At the ML-DFT-r2SCAN level, amorphous As61Sc20Ta19 oxide (remark: a learned potential made the glass) shows an estimated band gap including tail states of 3.58 eV.
According to ML-DFT-HSE06, amorphous Si54Sc24La22 oxide (remark: a learned potential made the glass) has an estimated band gap including tail states of 5.74 eV.
According to ML-DFT-HSE06, amorphous As0.41Te0.59 (remark: a learned potential made the glass) has an estimated Eg (without band tails) of 1.30 eV.
At the ML-DFT-HSE06 level, amorphous Ga0.13Si0.09As0.25Te0.53 (remark: a learned potential made the glass) shows an estimated Eg (without band tails) of 1.51 eV.
According to ML-DFT-HSE06, amorphous Ga0.07Ge0.24Te0.56S0.13 (remark: a learned potential made the glass) has an estimated Eg (without band tails) of 1.40 eV.
At the ML-DFT-HSE06 level, amorphous Si0.05Sb0.15Te0.28S0.52 (remark: a learned potential made the glass) shows an estimated Eg (without band tails) of 1.64 eV.
At the ML-DFT-r2SCAN level, amorphous La0.65Mg0.24Si0.11O1.44 (remark: a learned potential made the glass) shows an estimated band gap including tail states of 3.90 eV.
According to ML-DFT-r2SCAN, amorphous Y67Si33 oxynitride with 5% N (remark: a learned potential made the glass) has an estimated band gap including tail states of 3.99 eV.
At the ML-DFT-HSE06 level, amorphous Si0.16As0.22Te0.55Se0.07 (remark: a learned potential made the glass) shows an estimated Eg (without band tails) of 1.60 eV.
According to ML-DFT-r2SCAN, amorphous Ge0.62Sc0.38O1.81 (remark: a learned potential made the glass) has an estimated band gap including tail states of 3.76 eV.
According to ML-DFT-HSE06, amorphous Ge23Sb9As7Se38Te23 (remark: a learned potential made the glass) has an estimated Eg (without band tails) of 1.71 eV.
At the ML-r²SCAN+D3 level, amorphous Ge0.27Si0.16Sb0.05Se0.52 (remark: a learned potential made the glass) shows an estimated Eg (without band tails) of 1.61 eV.